At the ML-r²SCAN with HSE06 band edges level, a N atom occupying an O lattice site (NO) in Pb2La2O7 in #227 (in the growth environment that most promotes this defect) (remark: further charges may be stable) shows a formation energy with Fermi level in mid gap of 4.2 eV.
According to an ML model of the study of a defect (r²SCAN, against HSE06's band edges, with one trapped carrier's self-interaction removed), a Ga atom occupying a Si lattice site (GaSi) in zinc silicate-I (remark: further charges may be stable) has a defect's formation energy in mid-gap, under the growth that favours it of 1.6 eV.
According to ML-r²SCAN with HSE06 band edges, a S-on-Cd antisite (SCd) in cadmium sulphide in #225 (in the growth environment that most promotes this defect) (remark: further charges may be stable) has a formation energy with Fermi level in mid gap of 1.3 eV.
At the ML-r²SCAN+rVV10 with HSE06 band edges level, a F atom occupying a Te lattice site (FTe) in arsenic tritelluride in #12 (in the growth environment that most promotes this defect) (remark: further charges may be stable) shows a formation energy with Fermi level in mid gap of 1.0 eV.
At the ML-r²SCAN+rVV10 with HSE06 band edges level, a N atom occupying a Se lattice site (NSe) in Bi2SSe2 in #166 (in the growth environment that most promotes this defect) (remark: further charges may be stable) shows a formation energy with Fermi level in mid gap of 3.1 eV.
According to ML-r²SCAN+rVV10 with HSE06 band edges, O vacancy in Y2RuO5 in P63/mmc (in the growth that favours it most) (remark: further charges may be stable) has a formation energy with Fermi level in mid gap of 1.6 eV.
At the ML-r²SCAN+rVV10 with HSE06 band edges level, a P-site vacancy (VP) in Sr4SbPO in #107 (in the growth environment that most promotes this defect) (remark: further charges may be stable) shows a formation energy with Fermi level in mid gap of 0.1 eV.
According to an ML model of the study of a defect (r²SCAN+rVV10, against HSE06's band edges), H at an interstitial site (H_i) in Li7Ag2Sb3 in #185 (remark: further charges may be stable) has a defect's formation energy in mid-gap, under the growth that favours it of 1.0 eV.
According to ML-r²SCAN with HSE06 band edges, a Se-on-Hg antisite (SeHg) in cobalt mercury selenocyanate in #82 (in the growth environment that most promotes this defect) (remark: further charges may be stable) has a formation energy with Fermi level in mid gap of 1.1 eV.
According to ML-r²SCAN with HSE06 band edges, a Te-on-Fe antisite (TeFe) in ScFeTeO6 in #163 (in the growth environment that most promotes this defect) (remark: further charges may be stable) has a formation energy with Fermi level in mid gap of 1.1 eV.
According to ML-r²SCAN with HSE06 band edges, Pd on Ag's site in CsRb2Ag3Bi2 in R-3m (in the growth that favours it most) (remark: further charges may be stable) has a formation energy with Fermi level in mid gap of 1.0 eV.
At the ML-r²SCAN+rVV10 with HSE06 band edges level, a C atom occupying a Sb lattice site (CSb) in Ga3AlSb4 in #215 (in the growth environment that most promotes this defect) (remark: further charges may be stable) shows a formation energy with Fermi level in mid gap of 2.0 eV.
At the ML-r²SCAN with HSE06 band edges level, interstitial O (O_i) in Bi2O2(SO3) in #62 (in the growth environment that most promotes this defect) (remark: further charges may be stable) shows a formation energy with Fermi level in mid gap of 1.1 eV.
According to an ML model of the study of a defect (r²SCAN, against HSE06's band edges, with one trapped carrier's self-interaction removed), Na at an interstitial site (Na_i) in aluminium titanate in #63 (remark: further charges may be stable) has a defect's formation energy in mid-gap, under the growth that favours it of 0.2 eV.
At the ML-r²SCAN with HSE06 band edges level, a La atom occupying a Ba lattice site (LaBa) in BaLuHO2 in #1 (in the growth environment that most promotes this defect) (remark: further charges may be stable) shows a formation energy with Fermi level in mid gap of -0.8 eV.
According to ML-r²SCAN with HSE06 band edges, a N atom occupying an O lattice site (NO) in Bi12TiO20 in #197 (in the growth environment that most promotes this defect) (remark: further charges may be stable) has a formation energy with Fermi level in mid gap of 2.8 eV.
According to ML-r²SCAN+rVV10 with HSE06 band edges, Mg on Te's site in Sr4As2Te in I-42d (in the growth that favours it most) (remark: further charges may be stable) has a formation energy with Fermi level in mid gap of 1.6 eV.
At the ML-r²SCAN with HSE06 band edges level, a N atom occupying an O lattice site (NO) in inverse spinel FeGa2O4 in #74 (in the growth environment that most promotes this defect) (remark: further charges may be stable) shows a formation energy with Fermi level in mid gap of 1.7 eV.
At the ML-r²SCAN with HSE06 band edges level, a Sb atom occupying a Ge lattice site (SbGe) in In2GeS4 in #62 (in the growth environment that most promotes this defect) (remark: further charges may be stable) shows a formation energy with Fermi level in mid gap of 0.3 eV.
According to ML-r²SCAN+rVV10 with HSE06 band edges, interstitial S (S_i) in CsNaZnS2 in #15 (in the growth environment that most promotes this defect) (remark: further charges may be stable) has a formation energy with Fermi level in mid gap of 1.0 eV.
At the ML model of the study of a defect (r²SCAN, against HSE06's band edges) level, a Mn atom occupying a Zn lattice site (MnZn) in cation-ordered wurtzite Zn3WN4 (remark: further charges may be stable) shows a defect's formation energy in mid-gap, under the growth that favours it of 0.5 eV.
At the ML-r²SCAN+rVV10 with HSE06 band edges level, Te vacancy in Na2CdSnTeSe3 in Cm (in the growth that favours it most) (remark: further charges may be stable) shows a formation energy with Fermi level in mid gap of 1.2 eV.